Surrogate-model predictions

When C_O + V_O complex [-2] in zircon, ZrSiO4 is calculated with ML-r2SCAN, the hopping barrier for long-range diffusion is 3.91 eV.
When an As atom occupying an O site paired with W replacing a Ga atom in beta-Ga2O3 (C2/m) is calculated with estimated HSE06, the binding energy (positive if they attract) (As_O(+1) + W_Ga(+3) → As_O–W_Ga(+4)) is -0.66 eV.
When substitutional Na on the Hf site with one Y atom in place of a host Hf atom as its nearest neighbour in monoclinic HfO2 is calculated with ML-predicted HSE06 (remark: shallow levels aren't counted), the transition level below conduction band (0/-1) is 4.8 eV.
When a nearest-neighbor pair of a F atom at an interstitial site and Cl substituting for O in wurtzite ZnO (P63mc) is calculated with ML-predicted HSE06, the complex binding energy, Cl_O(+1) + F_i(0) → Cl_O–F_i(+1) is 0.23 eV.
We ran surrogate HSE06 on one As atom in place of a host N atom in the first coordination shell of the Fe interstitial in β-Si3N4 (remark: shallow levels aren't counted) and found that its +3/+2 level, VBM-referenced is 0.25 eV.
When a single Li interstitial adjacent to a vacancy left by a missing N atom in wurtzite GaN is calculated with ML-HSE06 (remark: shallow levels aren't counted), the transition level for +2/+1 relative to the VBM is 2.38 eV.
When S on the Te site paired with substitutional Ta on the Zn sublattice in cubic ZnTe is calculated with ML-HSE06, the defect-pair binding energy for S_Te(0) + Ta_Zn(+1) → S_Te–Ta_Zn(+1) is 0.26 eV.
We ran surrogate HSE06 on Pt on Si's site next to Si on C's site in 4H-SiC (remark: shallow levels aren't counted) and found that its energy of the -1/-2 transition above the valence band top is 2.68 eV.